These calculated values have been blurred a little, so none is exact

crystal  case  functional  result
germanium  Sb at a site normally held by Ge as a nearest neighbour of one Sb atom in place of a host Ge atom  approximate HSE06  binding energy (positive if they attract) (between neutral defects) -0.1 eV
zinc-blende GaAs  Cu_Ga-O_As complex  approximate HSE06  neutral-state association energy 1.86 eV